Estimated by a model fitted to DFT

{"formula": "NiSi2", "case": "Ni-site Li with an adjacent Ni vacancy, fluorite-type", "xc": "surrogate r2SCAN", "long-range migration barrier [eV]": 2.97}
{"formula": "LiTaO3", "sg": "R3c", "case": "H migration by the interstitial mechanism, rhombohedral, charge -1", "xc": "estimated HSE06", "migration barrier [eV]": 0.77}
{"formula": "zinc-blende AlAs", "case": "1NN complex of an extra H atom between lattice sites with Ba substituting for Al", "xc": "surrogate HSE06", "charge-conserving binding energy for Ba_Al(+1) + H_i(+1) → Ba_Al–H_i(+2) [eV]": 0.46}
{"formula": "wurtzite GaN", "case": "Ag_Ga-Be_i pair", "xc": "estimated HSE06", "remark": "shallow levels aren't counted", "+1/0 level below the conduction band minimum [eV]": 2.57}
{"formula": "wurtzite BeO", "case": "tantalum in place of one beryllium atom next to interstitial beryllium", "xc": "ML-HSE06", "complex binding energy, Ta_Be(-1) + Be_i(-2) → Ta_Be–Be_i(-3) [eV]": 2.21}
{"formula": "MgO", "sg": "Fm-3m", "case": "Cl hopping via vacancies, rock-salt, on O's site, paired with a vacancy of O, charge +1", "xc": "estimated r2SCAN", "activation energy for migration [eV]": 4.73}
{"formula": "4H-SiC", "sg": "P63mc", "case": "Ga at a Si site next to Te substituting for C", "xc": "surrogate HSE06", "neutral binding energy [eV]": 3.01}
{"formula": "HfO2", "sg": "Pca21", "case": "interstitial N atom with a single Ca atom replacing Hf as its nearest neighbour", "xc": "ML-estimated HSE06", "binding energy of the neutral pair [eV]": 3.44}
{"formula": "anatase TiO2", "sg": "I41/amd", "case": "nearest-neighbour pair of one Ta atom in place of a host Ti atom and interstitial N", "xc": "estimated HSE06", "binding energy (attraction positive) for Ta_Ti(+1) + N_i(0) → Ta_Ti–N_i(+1) [eV]": 0.01}
{"formula": "romarchite (SnO)", "case": "In_Sn substitution next to a Cr interstitial", "xc": "estimated HSE06", "energy released by the reaction In_Sn(-1) + Cr_i(+2) → In_Sn–Cr_i(+1) [eV]": 0.74}
{"formula": "alpha-Al2O3", "sg": "R-3c", "case": "V_O-Fe_i complex", "xc": "ML-predicted HSE06", "remark": "shallow levels aren't counted", "E(0/-1) − E_VBM [eV]": 7.07}
{"formula": "ZnTe", "sg": "F-43m", "case": "Se migration by the interstitial mechanism, zinc-blende, charge 0", "xc": "surrogate r2SCAN", "hopping barrier for long-range diffusion [eV]": 0.65}
{"formula": "α-quartz SiO2", "sg": "P3221", "case": "K_i interstitial beside a Cd atom occupying a Si site", "xc": "ML-HSE06", "remark": "shallow levels aren't counted", "thermodynamic charge transition level (-1/-3) from the valence band [eV]": 7.78}
{"formula": "Hf0.5Zr0.5O2 in hafnia's polar orthorhombic form, with Hf and Zr in alternate (001) planes", "case": "hydrogen atom at an interstitial site beside strontium at a zirconium site", "xc": "estimated HSE06", "energy released by the reaction Sr_Zr(-2) + H_i(-1) → Sr_Zr–H_i(-3) [eV]": 0.36}
{"formula": "wurtzite AlN", "case": "Ca_Al-Mn_Al complex", "xc": "surrogate HSE06", "charge-conserving binding energy for Ca_Al(-1) + Mn_Al(+1) → Ca_Al–Mn_Al(0) [eV]": 0.84}
{"formula": "2H-WS2", "case": "K_W-Re_W pair", "xc": "ML-estimated HSE06", "defect-pair binding energy for K_W(-1) + Re_W(+1) → K_W–Re_W(0) [eV]": 0.93}
{"formula": "zinc-blende ZnSe", "case": "molybdenum atom occupying a zinc site paired with a V_Zn vacancy", "xc": "ML-HSE06", "binding energy, neutral complex from neutral partners [eV]": 2.25}
{"formula": "monoclinic ZrO2", "sg": "P21/c", "case": "Ca_Zr-W_Zr complex", "xc": "ML-HSE06", "binding energy, neutral complex from neutral partners [eV]": 5}
{"formula": "cubic CaF2", "case": "O at an interstitial site and substitutional Mn on the Ca site side by side", "xc": "ML-estimated HSE06", "remark": "shallow levels aren't counted", "energy of the -1/-2 transition above the valence band top [eV]": 5.4}
{"formula": "diamond cubic Si", "case": "extra Mn atom between lattice sites directly beside one P atom in place of a host Si atom", "xc": "ML-HSE06", "binding energy in the neutral charge state [eV]": 0.38}
{"formula": "bixbyite Sc2O3", "case": "Al at a site normally held by Sc paired with B at a site normally held by Sc at nearest-neighbour distance", "xc": "ML-estimated HSE06", "association energy for Al_Sc(-1) + B_Sc(-2) → Al_Sc–B_Sc(-3) [eV]": 0.4}
{"formula": "LaAlO3", "sg": "R-3c", "case": "H interstitial in charge state +1, rhombohedral", "xc": "estimated r2SCAN", "kinetic barrier to long-range diffusion [eV]": 0.5}
{"formula": "germanium", "case": "As occupying one Ge site immediately neighbouring an extra Cu atom between lattice sites", "xc": "ML-estimated HSE06", "binding energy for As_Ge(+1) + Cu_i(+1) → As_Ge–Cu_i(+2) [eV]": -0.3}
{"formula": "rutile SnO2", "case": "Ca substituting for Sn paired with N at an O site", "xc": "surrogate HSE06", "binding energy for Ca_Sn(-1) + N_O(+2) → Ca_Sn–N_O(+1) [eV]": 3.29}